Learned estimates of DFT results (not simulated directly)

ML-DD-r²SCANH run on Hf₂PdPtO₈ [P6₃, No. 173] finished: estimated band gap Eg = 2.78 eV
ML-r²SCAN+rVV10 run on amorphous Ba₁₆.₉Mg₁₅.₃Ta₁₀.₂O₅₇.₆ (remark: a learned potential made the glass) finished: mass per unit volume = 5.64 g cm⁻³
ML-HSE06 run on W₅O₁₁(MoO₄)₂ [P2₁, No. 4] finished: estimated band gap Eg = 0.00 eV
ML-r2SCAN run on InPd₂Sb₂ [P4/nmm, No. 129] finished: ΔHf = -0.33 eV atom⁻¹
an ML model of a learned potential run on amorphous Si54Mg46 oxide finished: density (d) = 2.56 g cm⁻³
ML-r2SCAN run on Sr₄GaRuO₈ [Cmmm, No. 65], point defect V_O[0], O-rich finished: E_form = 3.75 eV
ML-r2SCAN run on crystalline V3YN4 on amorphous HfO2 with 4.5 O/nm² between them (remark: a learned potential made the glass; this method failed a lab check) finished: Φm,eff = 4.76 eV
ML-r2SCAN run on amorphous SiO₂/HfO₂ interface modified by an oxide layer of 75 at.% In and 25 at.% Gd on a cation basis (remark: a learned potential made the glass; this method failed a lab check; the HfO2 is largely crystalline) finished: threshold voltage shift = -0.222 V
ML-HSE06 run on Bi2MgSe4 [R-3m], Pb on Bi's site (remark: further charges may be stable) finished: acceptor level (−/0) above Ev = 0.00 eV
ML-r2SCAN run on Ti₇C₈ [Cmmm, No. 65] finished: B0 = 251 GPa
ML-r²SCAN+rVV10 run on Mo(110)/single-layer WS₂ finished: unrelaxed separation energy per unit area = 1.61 J/m2
ML-r²SCAN+U run on Li4NiSeO6 [P4mm] finished: conduction-band effective mass = 0.61 m₀
ML-r²SCAN+rVV10 run on LuCuZn2Te3Se [R3m] finished: B0 = 59 GPa
ML-r2SCAN run on TcFe₅Al₄ [P4/mmm, No. 123] finished: intrinsic resistivity at 300 K = 40.8 μΩ·cm
ML-r2SCAN run on PdScO2 [R-3m] finished: intrinsic resistivity at 300 K = 12.9 μΩ·cm
ML-r2SCAN run on Ti₃Co₆AlAs₂ [P3̄m1, No. 164] finished: estimated band gap Eg = 0.00 eV
ML-r²SCAN+rVV10 with HSE06 band edges run on Ni₃Se₂(101̄1) on top of Li₂S(110), coincidence cell 2 (remark: this method failed a lab check) finished: electron barrier height = 2.07 eV
ML-r2SCAN run on KNaEuSbO₅ [P4/nmm, No. 129] finished: conduction-band effective mass = 15.1 m₀
ML-r²SCAN+D3 run on amorphous gallium-germanium-arsenic-tellurium (5 at.% Ga, 7 at.% Ge, 18 at.% As and 70 at.% Te) (remark: a learned potential made the glass) finished: estimated electronic band gap ignoring tail states = 0.97 eV
ML-r2SCAN run on amorphous Zn₂₂.₇In₂₁.₈O₅₅.₅ (remark: a learned potential made the glass) finished: ε(0) = 14.6
ML-r²SCAN+U, with HSE06's ε∞ run on Mg₂CoNb₂O₈ [C2/c, No. 15] finished: εs = 16.0
ML-r²SCAN+rVV10 with HSE06 band edges run on Tl₃BSe₃ [P2₁/m, No. 11], point defect Hᵢ, in the growth that favours it most (remark: further charges may be stable) finished: ΔHf (EF = E_VBM + Eg/2) = 1.21 eV
ML-r2SCAN run on ZnMoAs2 [P63mc], at 300 K finished: κL (isotopically pure) = 10.5 W/(m·K)
ML-r2SCAN run on GaSbO₄ [I4₁md, No. 109] finished: conduction-band effective mass = 0.246 m₀